{"formula": "MgS", "sg": "F-43m", "case": "S vacancy", "xc": "ML-HSE", "remark": "further charges may be stable", "E(0/1-) - E_VBM [eV]": 4.53}
{"formula": "monoclinic hafnium dioxide (HfO2)", "sg": "C2/m", "case": "indium replacing hafnium", "xc": "ML-r²SCAN with HSE06 band edges", "remark": "further charges may be stable", "E(0/1-) - E_VBM [eV]": 1.06}
{"formula": "cubic baria (BaO)", "sg": "Fm-3m", "case": "cesium replacing barium", "xc": "ML-HSE", "remark": "further charges may be stable", "E(0/1-) - E_VBM [eV]": 0.22}
{"formula": "monoclinic MgH2P2O7", "sg": "C2/c", "case": "interstitial oxygen", "xc": "ML-DD-RSH-CAM", "remark": "further charges may be stable", "E(0/1-) - E_VBM [eV]": 5.46}
{"formula": "monoclinic GeIrSe", "sg": "P2_1", "case": "bromine replacing selenium", "xc": "ML-HSE", "remark": "further charges may be stable", "E(0/1-) - E_VBM [eV]": 0.90}
{"formula": "ZnP2", "sg": "P21/c", "case": "Ge on P's site", "xc": "ML-r²SCAN with HSE06 band edges", "remark": "further charges may be stable", "E(0/1-) - E_VBM [eV]": 0.87}
{"formula": "cubic copper niobium selenide (Cu3NbSe4)", "sg": "P-43m", "case": "copper-on-niobium antisite", "xc": "ML-r²SCAN+rVV10 with HSE06 band edges", "remark": "further charges may be stable", "E(0/1-) - E_VBM [eV]": 0.96}
{"formula": "In2SbP", "sg": "I-42d", "case": "In on P's site", "xc": "ML-r²SCAN+rVV10 with HSE06 band edges", "remark": "further charges may be stable", "E(0/1-) - E_VBM [eV]": 0.48}
{"formula": "trigonal LaSiGaO5", "sg": "P3_1", "case": "carbon replacing oxygen", "xc": "ML-HSE", "remark": "further charges may be stable", "E(0/1-) - E_VBM [eV]": 3.08}
{"formula": "trigonal MgGeIrO6", "sg": "P-31c", "case": "nitrogen replacing oxygen", "xc": "ML-r²SCAN with HSE06 band edges", "remark": "further charges may be stable", "E(0/1-) - E_VBM [eV]": 1.42}
{"formula": "tetragonal Cu2InBS4", "sg": "I-4", "case": "sulfur-on-boron antisite", "xc": "ML-r²SCAN with HSE06 band edges", "remark": "further charges may be stable", "E(0/1-) - E_VBM [eV]": 0.96}
{"formula": "triclinic thallium palladium fluoride Tl2PdF6", "sg": "P-1", "case": "interstitial fluorine", "xc": "ML-HSE", "remark": "further charges may be stable", "E(0/1-) - E_VBM [eV]": 1.15}
{"formula": "orthorhombic CaAlON", "sg": "Pca2_1", "case": "silicon replacing nitrogen", "xc": "ML-DD-RSH-CAM", "remark": "further charges may be stable", "E(0/1-) - E_VBM [eV]": 3.24}
{"formula": "rhombohedral calcium hafnium oxide Ca2Hf7O16", "sg": "R-3", "case": "niobium replacing hafnium", "xc": "ML-r²SCAN with HSE06 band edges", "remark": "further charges may be stable", "E(0/1-) - E_VBM [eV]": 4.62}
{"formula": "monoclinic barium gallium telluride Ba3Ga2Te6", "sg": "C2/c", "case": "vacancy on the barium sublattice", "xc": "ML-r²SCAN+rVV10 with HSE06 band edges", "remark": "further charges may be stable", "E(0/1-) - E_VBM [eV]": 0.39}
{"formula": "monoclinic scandium gallium sulfide ScGaS3", "sg": "Cc", "case": "vacancy on the sulfur sublattice", "xc": "ML-r²SCAN+rVV10 with HSE06 band edges", "remark": "further charges may be stable", "E(0/1-) - E_VBM [eV]": 2.56}